compound  symmetry  case  method  remark  result
LiBa3Sb2O9  Cmcm  (113) slab  ML-r²SCAN  -  r2SCAN-calculated hydrogen adsorption energy ΔE_H -2.70 eV
monolayer WSi2N4 on TaC(100)  -  -  ML-r2SCAN+rVV10 with HSE06 band edges  this method failed a lab check  n-SBH 0.39 eV
Ni6OF11  Amm2  -  ML-PBEsol+U  without LO-TO splitting  highest-frequency Γ mode without LO–TO splitting 607 cm⁻¹
Y2Sb2PtO8  P1  -  ML-r²SCAN  without LO-TO splitting  highest-frequency Γ mode without LO–TO splitting 742 cm⁻¹
Ge7Sn/a-Al0.5Si0.5N1.17 interface  -  -  ML-r2SCAN with hybrid band edges  a learned potential made the glass; this method failed a lab check  conduction band offset (Al0.5Si0.5N1.17 relative to Ge7Sn) 2.53 eV
V2Rh9Al  P4/mmm  -  ML-r²SCAN  -  shear modulus G 141 GPa
Sr2LaSb2PdRu  P4mm  -  ML-r2SCAN+rVV10  -  plasma energy 2.54 eV
TbTi2O5  C2/c  (10-1) surface  ML-RPBE  -  ΔE_O (RPBE) -1.25 eV